Estimates for ideal, clean interfaces

Q: What does ML-predicted r2SCAN+rVV10 give for Fm-3m ThGe(100) on I-4 Ni3P(110)?
A: The ideal work of separation (W_sep) is 2.62 J m-2.

Task: estimate the ML-predicted r2SCAN+rVV10 result for TiSb₂(112) [I4/mcm] on top of Ti₂N(210) [P4₂/mnm].
Answer: ideal work of separation (W_sep) 2.88 J m-2

Q: What does ML-predicted r2SCAN+rVV10 give for TiSb₂(101) [I4/mcm] on top of LaNbO₄(010) [C2/c] (remark: this method failed a lab check: work of separation)?
A: The ideal work of separation (W_sep) is 0.74 J m-2.

Q: What does ML-predicted r2SCAN+rVV10 give for P63/mmc Co(10-10) on Cmcm InBr(010) (remark: this method failed a lab check: work of separation)?
A: The ideal work of separation (W_sep) is 1.05 J m-2.

Q: What does ML-predicted r2SCAN+rVV10 give for HfSiO₄(110) [I4₁/amd] on top of ZrSiO₄(110) [I4₁/amd]?
A: The ideal work of separation (W_sep) is 1.69 J m-2.

Q: What does ML-predicted r2SCAN+rVV10 give for Tl(0001) [P6₃/mmc] on top of NiSi(111) [Pnma]?
A: The ideal work of separation (W_sep) is 1.83 J m-2.

Task: estimate the ML-predicted r2SCAN+rVV10 result for ScRh₃(111) [Pm3̄m] on top of PbI₂(0001) [P6₃mc] [4H polytype] (remark: this method failed a lab check: work of separation).
Answer: ideal work of separation (W_sep) 0.68 J m-2

Q: What does ML-predicted r2SCAN+rVV10 give for Au(111) on S-ended Ti2SC(0001) (211 MAX structure) (remark: this method has passed no lab check, and failed one on pairs that react)?
A: The separation work is 0.97 J m-2.

Q: What does ML-predicted r2SCAN+rVV10 give for HfW₂(110) [Fd3̄m] on top of InP(110) [F4̄3m] (remark: this method failed a lab check: work of separation)?
A: The ideal work of separation (W_sep) is 3.18 J m-2.

Q: What does ML-predicted r2SCAN+rVV10 give for Hf₃Si₂(100) [P4/mbm] on top of Na₃As(101̄0) [P6₃/mmc] (remark: this method failed a lab check: work of separation)?
A: The ideal work of separation (W_sep) is 1.57 J m-2.

Task: estimate the ML-predicted r2SCAN+rVV10 result for Y₂C₃(100) [I4̄3d] on top of Ta₂B(001) [I4/mcm].
Answer: ideal work of separation (W_sep) 3.4 J m-2

Task: estimate the ML-predicted r2SCAN+rVV10 result for Pm-3n Nb3Te(110) on Pa-3 PdSb2(110).
Answer: ideal work of separation (W_sep) 3.6 J m-2

Task: estimate the ML-predicted r2SCAN+rVV10 result for Cmcm YSi(001) on Fm-3m ThSe(100).
Answer: ideal work of separation (W_sep) 1.16 J m-2

Task: estimate the ML-predicted r2SCAN+rVV10 result for CaMoO₄(112) [I4₁/a] on top of La₂SiO₅(100) [P2₁/c].
Answer: ideal work of separation (W_sep) 1.22 J m-2

Task: estimate the ML-predicted r2SCAN+rVV10 result for Pm-3m TaIr3(100) on Cmcm ZrGe2(001).
Answer: ideal work of separation (W_sep) 4.37 J m-2

Task: estimate the ML-predicted r2SCAN+rVV10 result for Pm-3m ErMg(100) on F-43m BeTe(110) (remark: this method failed a lab check: work of separation).
Answer: ideal work of separation (W_sep) 1.59 J m-2